Surrogate-model predictions

[estimated HSE06] 4H-silicon carbide (P6₃mc, #186), Cl_Si-S_C complex: binding energy (positive if they attract) (Cl_Si(+1) + S_C(+2) → Cl_Si–S_C(+3)) = 0.2 eV
[estimated HSE06] monoclinic HfO2 (P21/c), W on Hf's site next to W on Hf's site: binding energy (positive if they attract) (W_Hf(-1) + W_Hf(-1) → W_Hf–W_Hf(-2)) = 0.15 eV
[surrogate HSE06] monoclinic IGZO (P2/m, #10), Sb_In-Gaᵢ complex, ordered arrangement of the alloy atoms: binding energy (positive if they attract) (between neutral defects) = -0.18 eV
[surrogate HSE06] sapphire (alumina), Fe_Al-Cᵢ complex: binding energy (positive if they attract) (Fermi level at mid-gap) = 1.38 eV
[estimated HSE06] rhombohedral lanthanum aluminate, Mn_La-Sc_Al complex: binding energy (positive if they attract) (Fermi level at the valence band's top) = 0.16 eV
[ML-estimated HSE06] bixbyite In2O3 (Ia-3), Se on O's site next to interstitial Cu: binding energy (positive if they attract) (Se_O(+4) + Cu_i(+3) → Se_O–Cu_i(+7)) = -2.39 eV
[estimated HSE06] h-boron nitride, Hf_B-Hf_B complex: binding energy (positive if they attract) (Hf_B(+1) + Hf_B(+1) → Hf_B–Hf_B(+2)) = -0.39 eV
[surrogate HSE06] wurtzite aluminum nitride (P6₃mc, #186), As_N-Zn_Al complex: binding energy (positive if they attract) (As_N(+2) + Zn_Al(0) → As_N–Zn_Al(+2)) = 2.26 eV
[surrogate HSE06] bromellite (beryllium oxide), C_O-Ca_Be complex: binding energy (positive if they attract) (C_O(0) + Ca_Be(0) → C_O–Ca_Be(0)) = 1.03 eV
[ML-HSE06] baddeleyite (zirconia), In_Zr-Ta_Zr complex: binding energy (positive if they attract) (In_Zr(+1) + Ta_Zr(+1) → In_Zr–Ta_Zr(+2)) = -0.05 eV
[ML-HSE06] hexagonal lanthanum oxide (P3̄m1, #164), S_O-Sc_La complex: binding energy (positive if they attract) (Fermi level at the conduction band's bottom) = 0.57 eV
[estimated HSE06] ZB indium phosphide, Ga_P-Ga_P complex: binding energy (positive if they attract) (Ga_P(-1) + Ga_P(0) → Ga_P–Ga_P(-1)) = 0.67 eV
[ML-HSE06] zinc-blende Si₀.₅Ge₀.₅ (F4̄3m, #216), Ga_Ge-S_Si complex, ordered arrangement of the alloy atoms: binding energy (positive if they attract) (Ga_Ge(-1) + S_Si(+2) → Ga_Ge–S_Si(+1)) = 1.13 eV
[estimated HSE06] wurtzite GaN (P63mc), interstitial Be next to interstitial Li: binding energy (positive if they attract) (Be_i(+2) + Li_i(+1) + 2 e⁻ → Be_i–Li_i(+1)) = -0.13 eV
[ML-HSE06] α-quartz silica (P3₂21, #154), C_Si-Liᵢ complex: binding energy (positive if they attract) (C_Si(0) + Li_i(0) → C_Si–Li_i(0)) = 1.89 eV
[ML-HSE06] cubic ceria, C_Ce-Si_O complex: binding energy (positive if they attract) (C_Ce(-2) + Si_O(-2) → C_Ce–Si_O(-4)) = 2.66 eV
[ML-estimated HSE06] zinc-blende GaAs (F-43m), Te on As's site next to interstitial K: binding energy (positive if they attract) (Te_As(+1) + K_i(+1) → Te_As–K_i(+2)) = -0.33 eV
[ML-predicted HSE06] monoclinic ordered Hf₀.₅Zr₀.₅O₂ (Pc, #7), C_Zr-Fe_Zr complex, ordered arrangement of the alloy atoms: binding energy (positive if they attract) (C_Zr(0) + Fe_Zr(0) → C_Zr–Fe_Zr(0)) = 0.56 eV
[surrogate HSE06] zinc-blende gallium antimonide (F4̄3m, #216), Al_Ga-Kᵢ complex: binding energy (positive if they attract) (between neutral defects) = 0.03 eV
[ML-estimated HSE06] CuAu-I ordered InGaAs2 (P-4m2), Sn on In's site next to interstitial Li, an ordered alloy: binding energy (positive if they attract) (Sn_In(+1) + Li_i(+1) → Sn_In–Li_i(+2)) = -0.35 eV
[ML-HSE06] rutile tin dioxide (P4₂/mnm, #136), Ga_Sn-Cuᵢ complex: binding energy (positive if they attract) (between neutral defects) = 3.06 eV
[ML-predicted HSE06] α-germanium, Te_Ge-Va_Ge complex: binding energy (positive if they attract) (between neutral defects) = 3.06 eV
[estimated HSE06] zincite (zinc oxide), Va_O-Clᵢ complex: binding energy (positive if they attract) (v_O(0) + Cl_i(+1) → v_O–Cl_i(+1)) = 0.83 eV
[surrogate HSE06] silicon-I, Ag_Si-Bi_Si complex: binding energy (positive if they attract) (Fermi level at the conduction band's bottom) = 1.19 eV
[estimated HSE06] zinc-blende AlAs (F-43m), W on Al's site next to interstitial Al: binding energy (positive if they attract) (W_Al(+1) + Al_i(+1) → W_Al–Al_i(+2)) = 0.75 eV
[estimated HSE06] 2H-molybdenum disulfide, Ba_Mo-Hf_Mo complex: binding energy (positive if they attract) (Ba_Mo(0) + Hf_Mo(-1) → Ba_Mo–Hf_Mo(-1)) = 0.91 eV
[ML-predicted HSE06] 2H-WSe2 (P63/mmc), K on W's site next to interstitial O: binding energy (positive if they attract) (K_W(0) + O_i(0) → K_W–O_i(0)) = 1.03 eV
[ML-HSE06] beta-Ga2O3 (C2/m), interstitial Cu next to interstitial O: binding energy (positive if they attract) (Cu_i(+1) + O_i(-2) → Cu_i–O_i(-1)) = 1.46 eV
[ML-estimated HSE06] rutile (titanium dioxide), C_O-Hᵢ complex: binding energy (positive if they attract) (C_O(+2) + H_i(+1) → C_O–H_i(+3)) = 0.68 eV